# Approximate values from a learned model for possibly hypothetical materials (not first-principles results)

Mg7BeSn3GeO16 (P-1) by ML-r²SCAN → enthalpy of formation -2.47 eV/atom
SrCu4Si3 (P4/mmm, No. 123) by ML-r²SCAN → enthalpy of formation -0.21 eV/atom